Surrogate-model predictions (not calculations):

[ML-r2SCAN with HSE06 band edges] orthorhombic SrCaSn (Pnma), Cu_Sn, Δμ at the growth limit of lowest defect ΔH_f (remark: further charges may be stable): defect formation energy at mid-gap = 1.17 eV
[ML-r2SCAN] tetragonal La₂NiO₄ (P4/ncc): lattice contribution to the thermal conductivity at 300 K (directional average, single isotope per element, r2SCAN + BTE) = 3.18 W/m·K
[ML-r2SCAN+rVV10 with HSE06 band edges] TaN(100)/1L α-In₂Se₃ (octahedral In down) contact (remark: this method failed a lab check): n-type barrier height = -0.29 eV
[ML-r2SCAN+rVV10 with HSE06 band edges] monolayer ZrS3 on Ti(0001) (remark: this method failed a lab check): n-type barrier height = 0.06 eV
[an ML model of the study of a defect (r2SCAN, against HSE06's band edges)] monoclinic ScAl₃N₄ (Cm), Alᵢ (remark: further charges may be stable): E_form (mid-gap Fermi level, growth conditions favoring the defect) = 3.11 eV
[ML-r2SCAN] monoclinic Ca₂MgS₃ (C2/m), one magnesium and one sulfur atom with their lattice sites swapped, charge: 0: E_f (close antisite pair) = 8.37 eV
[ML-r2SCAN with HSE06 band edges] tetragonal AgZn₂InS₄ (I-42m), Li_Zn (remark: further charges may be stable): acceptor ionization energy (0/1-) = 0.17 eV
[ML-r2SCAN+rVV10] (11-26)-oriented rhombohedral SbGaTe₂ surface (R-3m): γ_surf = 0.36 J/m2
[ML-r2SCAN] orthorhombic YYbNiC (Cmcm): estimated band gap E_g = 0.00 eV
[ML-r2SCAN] monoclinic PrErSc₂V₂Ni₂ (Cm): shear modulus μ = 29.1 GPa
[ML-r2SCAN] ErMgPd (P-62m), (20-21) surface: γ_surf = 1.13 J/m2
[ML-r2SCAN+rVV10] Os(0001)/1L WSi₂N₄ contact: energy per unit area to separate the interface into unrelaxed slabs = 0.45 J/m2
[ML-r2SCAN] monoclinic InAg₂BiPdAu₂ (Cm): enthalpy of formation = -0.12 eV atom⁻¹
[ML-r2SCAN+rVV10] Bi(0001) on Ta2Si(101) (CuAl2 structure) (remark: this method failed a lab check): work of interfacial separation per unit area = 1.66 J/m2
[ML-r2SCAN+rVV10 with HSE06 band edges] Ir(001) on Al2SiO5(101) (andalusite structure): n-type barrier height = 3.41 eV
[ML-r2SCAN] Li2CuMn2(SeH)Se3 (Aem2): shear modulus μ = 14.5 GPa